Approximate values: calculated results with some random noise added.

The approximate PBE0 value of the binding energy (positive if they attract) (Ga_Zr(0) + Nb_Zr(+1) → Ga_Zr–Nb_Zr(+1)) for the Ga_Zr-Nb_Zr complex in baddeleyite (ZrO2) is 0.64 eV.
With approximate r2SCAN meta-GGA, the energy relative to the main interface site (in place of Al, in the first atomic layer of Al0.5Ga0.5As) for Cd substituting for Al or Ga at the Al0.5Ga0.5As/GaAs(001) interface (1.56×10¹⁴ atoms/cm²) is 0.0 eV.
Result for In hopping between interstitial positions in rutile SnO2 (triply positive), approximate r2SCAN meta-GGA level, migration barrier (along [0 0 1]): about 1.02 eV.
Approximate r2SCAN with HSE06 band edges hole barrier for PdGe on 4H-SiC(000-1) (remark: this method failed its lab check): 2.4 eV.
Property: electron barrier from the lower sheet into the upper; system: a vertical titanium nitride bromide/Bi2Te2Se heterostructure of monolayers (remark: unreliable, as it has next to no gap); approximate r2SCAN+rVV10 with HSE06 band edges value: about -0.35 eV.
We consider substitutional Se on Ge or Si sites at the Si0.75Ge0.25/Si(001) interface (1.69×10¹⁴ atoms/cm²) (remark: the alloy is an ordered stand-in), for which the approximate HSE06 hybrid DFT segregation energy (from the interior of Si0.75Ge0.25) is about 0.04 eV.
The short answer is that the approximate r2SCAN with hybrid band edges electron barrier for the interface between a-Ta0.7Mg0.3O2.05 and gallium nitride (remark: a learned potential made the glass; this method failed a lab check: barrier for electrons) is about 1.9 eV.
For Tl in place of Ge or Si at the interface of Si0.5Ge0.5 on Ge(001) (0.78×10¹⁴ per cm²) (remark: the alloy is an ordered stand-in), the segregation energy (from the interior of Ge) at the approximate r2SCAN meta-GGA level of theory is 0.07 eV.
For reference, the approximate HSE06 hybrid DFT top of the highest hop in which the guest moves for diffusion of the O_Se-V_Se complex in bulk 2H-WSe2 (net charge 0) is about 3.9 eV.
When diffusion of the Mg_Sn-V_Sn complex in rutile SnO2 (net charge -6) (remark: r2SCAN's barrier changed by -0.51 eV from the smaller supercell to the larger, so it may not be converged in the cell's size; The guest and the vacancy have formal charges of one sign, so they may repel, and be kept together only by the definition; In r2SCAN a form with the empty site further from the guest, or the host further rearranged, lies up to 1.0 eV below the lowest compact form; In r2SCAN, at the lowest form, a mostly filled level lies 0.35 eV above the host's conduction edge, so with that method's gap the defect may not hold this charge there) is treated with approximate HSE06 hybrid DFT, the migration barrier (in all three dimensions) is 1.81 eV.
Here the electron barrier for P-6m2 MoP(0001) on I-4 ZnGa2Se4(100) (remark: this method failed a lab check: a barrier's change between two metals on one substrate) is given by approximate r2SCAN+rVV10 with HSE06 band edges as about 1.60 eV.
If approximate r2SCAN (Ansatz, relaxing) is used for a (10-11) grain boundary in ruthenium with sulfur replacing the host atom at the compressed site, the resulting segregation energy per defect is about -1.10 eV.
The approximate r2SCAN+rVV10 with HSE06 band edges prediction for the electron barrier from the lower sheet into the upper of a vertical bismuth selenide/hafnium nitride bromide heterostructure of monolayers is about -1.89 eV.
Evaluating the shift of the electron barrier for As substituting for Si in the amorphous Ti0.50(Si,Ge)0.50 film of a contact to Si0.5Ge0.5 (sample 2, site 3, 7 Ti and 2 Si neighbors) with approximate r2SCAN (VASP, unrelaxed) gives 0.0 eV.
The approximate HSE06 hybrid DFT number for the binding energy (positive if they attract) (between neutral defects) of the H_i-H_i complex in GaSb is about 2.23 eV.
